Estimated by a model fitted to DFT

Task: estimate the ML-estimated r2SCAN+rVV10 result for Im-3m W(110) on Fm-3m Li3Sb(110) (remark: this method failed a lab check: work of separation).
Answer: work of separation 2.48 J/m²

Q: What does ML-estimated r2SCAN+rVV10 give for hexagonal YGa2(0001) on hexagonal Nb3Te4(10-10)?
A: The work of separation is 1.67 J/m².

Q: What does ML-estimated r2SCAN+rVV10 give for tetragonal Hf5Te4(100) on scheelite-type CaZnF4(001) (remark: this method failed a lab check: work of separation)?
A: The work of separation is 0.75 J/m².

Task: estimate the ML-estimated r2SCAN+rVV10 result for hexagonal Tb(10-10) on hexagonal MoC(11-20).
Answer: work of separation 3.81 J/m²

Task: estimate the ML-estimated r2SCAN+rVV10 result for orthorhombic Cu2SnTe3(010) on cubic YSb(100).
Answer: work of separation 0.69 J/m²

Task: estimate the ML-estimated r2SCAN+rVV10 result for P42/mnm TaO2(110) on I4/m Nb5Se4(110).
Answer: work of separation 0.86 J/m²

Task: estimate the ML-estimated r2SCAN+rVV10 result for P-31c Ti3O(0001) on P63/mmc Ti2InN(0001).
Answer: work of separation 4.55 J/m²

Q: What does ML-estimated r2SCAN+rVV10 give for trigonal Sb2Te(0001) on hexagonal K3As(10-10) (remark: this method failed a lab check: work of separation)?
A: The work of separation is 0.39 J/m².

Q: What does ML-estimated r2SCAN+rVV10 give for pyrite-type PdAs2(100) on C15 YRh2(100)?
A: The work of separation is 2.7 J/m².

Task: estimate the ML-estimated r2SCAN+rVV10 result for cubic Fe(110) on cubic YbHg(111).
Answer: work of separation 2.41 J/m²

Task: estimate the ML-estimated r2SCAN+rVV10 result for Pd(001) on a SiO2(111) (α-cristobalite type) substrate (remark: this method failed a lab check: a work of adhesion's change between two substrates).
Answer: work of separation 0.85 J/m²

Q: What does ML-estimated r2SCAN+rVV10 give for Cmcm VB(010) on Fd-3m LuRh2(100)?
A: The work of separation is 4.8 J/m².